Surrogate-model predictions

compound; case; functional; remark; result
gallium arsenide (GaAs); C substituting for Ga adjacent to In substituting for Ga; estimated HSE06; shallow levels aren't counted; (+1/-1) charge transition level above the VBM 1.26 eV
β-gallium oxide; F substituting for O adjacent to interstitial Ga; surrogate HSE06; -; binding energy (neutral pair from neutral constituents, energy cost of separating the pair) 0.32 eV